Estimates for ideal, clean interfaces

Crystal	Method	Remark	Work of separation [J/m²]
Cmcm NiB(010) on C2/m Lu2Si2O7(010)	ML-predicted r2SCAN+rVV10	this method failed a lab check: work of separation	1